formula & space group & method & least unscreened plasma energy over polarisations [eV] \\
\hline
Sr$_{2}$Pt$_{4}$Ni$_{3}$Sn & P$\bar{4}$m2 & ML-r2SCAN & 2.53 \\
Ca$_{2}$Zn$_{4}$NiP$_{3}$ & P$\bar{4}$m2 & ML-r2SCAN & 1.11 \\
Pt8Al2Ga & C2/m & ML-r2SCAN & 3.42 \\
Ca$_{2}$Ir$_{2}$Sb & Fdd2 & ML-r2SCAN & 1.73 \\